Machine-learning estimates, not calculations

film of cubic Ta (100) on tetragonal Pd4S (110) / ML-predicted r²SCAN+rVV10 / W_sep 5.21 J/m^2
film of hexagonal YB2 (10-11) on cubic LaRh2 (111) / ML-predicted r²SCAN+rVV10 / W_sep 2.85 J/m^2
film of cubic NbN (100) on rhombohedral PdCoO2 (01-15) / ML-predicted r²SCAN+rVV10 / W_sep 2.58 J/m^2
film of orthorhombic SnS (100) on cubic Na2O (111) / ML-predicted r²SCAN+rVV10 / W_sep 0.3 J/m^2